Estimated by a model fitted to DFT

At the estimated r2SCAN+rVV10 level, Pd7Se2(001) deposited on PdGa(100) shows an interface separation energy of 2.6 J/m².

According to estimated r2SCAN+rVV10, GdTaO4(010) deposited on GdNbO4(010) has an interface separation energy of 2.02 J/m².

At the estimated r2SCAN+rVV10 level, Im-3m Ta(110) on Fm-3m PtIn2(110) shows an interface separation energy of 3.48 J/m².

According to estimated r2SCAN+rVV10, RbHoO2(0001) deposited on BAs(111)A has an interface separation energy of 0.42 J/m².